# Neural-network predictions for real and hypothetical materials

Compound	Symmetry	Theory	Interband ε2 (2 eV)
Ag2PS	Pmmn, orthorhombic	ML-r2SCAN+rVV10	5.94
Y4PtSe3	I4/mmm, tetragonal	ML-r2SCAN meta-GGA	5.33
SrCuGa3	I4mm, tetragonal	ML-r2SCAN meta-GGA	15.4
SrSc4Au5	P4/mmm, tetragonal	ML-r2SCAN meta-GGA	6.41
TlAg6O8(SeO3)	Fmm2, orthorhombic	ML-r2SCAN meta-GGA	5.09
Ta2Nb4Pt	P-1, triclinic	ML-r2SCAN meta-GGA	26.3
LaRuZnGe2	F-43m	ML-r2SCAN meta-GGA	16.2
Ba6Mn4Zn19PC11	Cm, monoclinic	ML-r2SCAN meta-GGA	15.2
Zr2TaCu6	P6/mmm, hexagonal	ML-r2SCAN meta-GGA	30.6
Sc2Mg5Zr	Amm2	ML-r2SCAN meta-GGA	17.7
Bi2In6Sn	C2/m, monoclinic	ML-r2SCAN meta-GGA	25.3
Nb3Zn3N	Fd-3m, cubic	ML-r2SCAN meta-GGA	21.0